Throughout this document, values are a machine-learned model's estimates of what the named functional would produce, not calculations or measurements. Some random noise has been added.

Here the bulk-to-interface transfer energy (dopant energy at the best interface site minus that in the semiconductor) for beryllium at a site normally held by Si where a-La0.8Si0.2O1.6 meets silicon(001) (remark: an idealized interface; a learned potential made the glass) is given by estimated DFT-r2SCAN as about -1.3 eV.
Our estimated DFT-HSE06 estimate of the capture energy (drop in energy on adding one neutral interstitial to the neutral cluster) for the vanadium interstitial bound to a vacant site bordered by two Bi in substitutional positions in Ge is about 1.4 eV.
System: the complex formed when one chlorine atom in an interstitial position joins a dopant-vacancy complex of composition BiV in diamond-cubic Ge (Fd-3m); functional: estimated DFT-HSE06; sequential binding energy (energy with which the preformed neutral cluster holds one further neutral interstitial): 2.3 eV.
[estimated DFT-HSE06] The total binding energy (fully separated minus clustered, neutral charge states throughout) for the vacancy-dopant cluster BGeV in Si is about 1.3 eV.
Our estimated DFT-HSE06 estimate of the E_bind (isolated defects minus complex) for neutral defects for P on Si's site next to interstitial S in zinc-blende SiGe (F-43m, an ordered alloy) is 0.9 eV.
Modelling a vacancy whose nearest neighbours include three As and one Te in diamond cubic Si (Fd-3m) (remark: all defects neutral) with estimated DFT-HSE06, one finds that the total cluster binding energy is 8.2 eV.
Method: estimated DFT-r2SCAN; property: minimum segregation energy (interface minus semiconductor interior, at the most favourable site); structure: an interface between Rh2Ge and SiGe(001) containing one hydrogen atom in an interstitial position (remark: an idealized interface); value: -1.0 eV.
Note that the estimated DFT-HSE06 binding energy (positive if they attract) (between neutral defects) for In$_{Ge}$–Pd$_{i}$ in α-germanium is about 1.1 eV.
The table lists the estimated DFT-r2SCAN dopant segregation energy for the indium/germanium(111) interface with substitutional tellurium (remark: an idealized interface) as -1.8 eV.
Entry for the gold(001)/Al-terminated Nb2AlC(0001) boundary decorated with boron at a coverage of 1.08 ML (remark: not checked against measurements): estimated DFT-r2SCAN separation energy per unit area (after relaxation, impurity kept on the side that minimizes the energy) = about 1.8 J/m².
The estimated DFT-HSE06 overall cluster binding energy (all species neutral, positive when more stable than the fully separated parts) for a single GeBi2V defect in diamond cubic Si (Fd-3m) is 4.4 eV.
Our estimated DFT-r2SCAN estimate of the relaxed work of separation (impurity left on the energetically preferred surface) for the palladium(001)/magnesium oxide (110) stack with titanium impurities at 4.0e14 cm⁻² between the layers (remark: not checked against measurements) is about 2.13 J/m².
Here the pair binding energy for neutral pair from neutral constituents (positive means attraction) for an arsenic atom occupying an indium lattice site neighboring the silver interstitial in bixbyite In2O3 is given by estimated DFT-HSE06 as 0.48 eV.
